Formula  Functional  Remark  Φ_Bn [eV]
Nb (110)/GeS monolayer  ML-r2SCAN+rVV10 with HSE06 band edges  this method failed a lab check  1.14
NbC (100)/Sb₂Te₃ monolayer  ML-r2SCAN+rVV10 with HSE06 band edges  this method failed a lab check  -0.37